# Properties predicted by machine learning for possibly hypothetical materials (not first-principles results)

[ML-r2SCAN+rVV10] ZrSiS/monolayer SnSe2 junction: unrelaxed work of adhesion = 0.3 J m⁻²
[ML-r2SCAN+rVV10 with HSE06 band edges] hexagonal TaB2(0001)/rhombohedral Th3N4(0001) (remark: this method failed a lab check): n-SBH = 0.6 eV
[ML-r2SCAN+rVV10] SnSbBTe4 (space group P21), (001) surface: surface energy = 0.2 J m⁻²
[ML-r²SCAN] InGaAs2(001) covered by ZrN: interface energy = 1.3 J m⁻²
[ML-HSE06 + spin-orbit coupling] InAs0.625P0.375/In0.3125Ga0.6875As0.4375Sb0.5625 on InP(001) (remark: this method failed a lab check): valence band offset E_v(first layer) − E_v(second layer) = -0.6 eV
[ML-r2SCAN+rVV10] BiReO4(PbO3) (space group P21/c, #14), (001) surface: ionization potential (IP) = 7.6 eV
[ML-r2SCAN+rVV10] AgSbS3 (space group Pnma), neutral Ag vacancy, Ag-rich: E_form = 0.8 eV
[ML-HSE06] Ca2ZrO4 (space group Pnma, #62), chlorine substituting for oxygen (remark: further charges may be stable): donor level (+/0) above E_v = 4.8 eV